Estimates for ideal, clean interfaces

Calculations on a cubic Si(111)/cubic MgSe(100) junction with surrogate r²SCAN+rVV10 yield a work of separation per unit area of 1.11 J m⁻².
With surrogate r²SCAN+rVV10, we obtain for a cubic NaCl(100)/monoclinic BiSe$_{2}$(100) junction a work of separation per unit area of 0.25 J m⁻².
With surrogate r²SCAN+rVV10, we obtain for a rhombohedral GeTe(11$\bar{2}$0)/cubic Xe(100) junction a work of separation per unit area of 0.18 J m⁻².
With surrogate r²SCAN+rVV10, we obtain for an orthorhombic WTe$_{2}$(001)/hexagonal Dy(0001) junction a work of separation per unit area of 1.73 J m⁻².
With surrogate r²SCAN+rVV10, we obtain for a full-Heusler Co$_{2}$MnAl(111)/cubic TmAu(110) junction a work of separation per unit area of 3.31 J m⁻².
With surrogate r²SCAN+rVV10, we obtain for the Pt(111)–B-terminated NbB$_{2}$(0001) interface (remark: this method has passed no lab check, and failed one on pairs that react) an interface separation energy of 4.05 J m⁻².
Calculations on a cubic PbS(100)/triclinic Nb$_{2}$Se$_{9}$(010) junction with surrogate r²SCAN+rVV10 yield a work of separation per unit area of 0.46 J m⁻².
Calculations on the Pd(001)–N-terminated Ti$_{3}$AlN(111) interface with surrogate r²SCAN+rVV10 (remark: this method has passed no lab check, and failed one on pairs that react) yield an interface separation energy of 3.96 J m⁻².
Calculations on a face-centered cubic Au(111)/Mn5Si3-type Y$_{5}$Si$_{3}$(0001) junction with surrogate r²SCAN+rVV10 yield a work of separation per unit area of 3.19 J m⁻².
Calculations on a ferroelectric orthorhombic HfO$_{2}$(100)/cubic RbCl(100) junction with surrogate r²SCAN+rVV10 yield a work of separation per unit area of 0.47 J m⁻².
With surrogate r²SCAN+rVV10, we obtain for Fm-3m Au(111) on P-3m1 ThCu2P2(0001) (remark: this method failed a lab check: work of separation) a work of separation per unit area of 1.6 J m⁻².
With surrogate r²SCAN+rVV10, we obtain for the Sn(100)–BeAl$_{2}$O$_{4}$(100) interface (remark: this method failed a lab check: a work of adhesion's change between two substrates) an interface separation energy of 0.94 J m⁻².